Surrogate-model predictions

compound & case & theory & result \\
\hline
rock-salt MgO & nearest-neighbour pair of Al at a site normally held by Mg and one Ti atom in place of a host Mg atom & estimated HSE06 & binding energy when E_F lies at the conduction band's bottom 0.14 eV \\
α-Al2O3 & beryllium atom occupying an aluminum site next to iron in place of one aluminum atom & ML-HSE06 & energy lowering upon pairing, Be_Al(0) + Fe_Al(0) → Be_Al–Fe_Al(0) 0.75 eV \\
monoclinic HfO2 & C_Hf-Co_i complex & ML-estimated HSE06 & binding energy of the pair in charge state -4 2.72 eV \\
Ge-I & oxygen replacing a germanium atom paired with a hydrogen interstitial & estimated HSE06 & binding energy (attraction positive) for O_Ge(0) + H_i(+1) → O_Ge–H_i(+1) 2.05 eV \\